All values below are estimates from a machine-learned model of what the named method would give, not calculations or measurements. Some random noise has been added.

The ML-estimated hybrid DFT (HSE06) result for the pair binding energy (neutral defects, isolated defects minus complex) of the complex formed by a phosphorus atom occupying a sulfur lattice site and a lanthanum atom occupying a molybdenum lattice site in molybdenite (moly disulfide) (P6₃/mmc) is 0.5 eV.
The ML-estimated hybrid DFT (HSE06) complex binding energy (energy cost of separating the pair) for neutral pair from neutral constituents for bromine substituting for nitrogen complexed with selenium substituting for nitrogen in BN (F-43m, no. 216) is about 0.1 eV.
When the O–S complex (O_{i}–S_{O}) in alpha-quartz SiO2 is treated with ML-estimated hybrid DFT (HSE06), the binding energy (positive if they attract) (between neutral defects) is about 1.4 eV.
Result for a vacancy on the indium sublattice neighboring tantalum on the indium site in CuAu-I ordered GaInAs2 (ordered alloy), ML-estimated hybrid DFT (HSE06) level, binding energy (positive if they attract) (between neutral defects): 0.8 eV.
With ML-estimated hybrid DFT (HSE06), the E_bind for neutral pair from neutral constituents (> 0 is attractive) for interstitial H next to interstitial Nb in wurtzite AlN (P63mc) is 1.95 eV.
This section concerns the complex formed by a N substitutional on O and a Bi substitutional on Sn in cassiterite (SnO2), whose Eb for neutral defects (energy cost of separating the pair) in ML-estimated hybrid DFT (HSE06) is 2.27 eV.
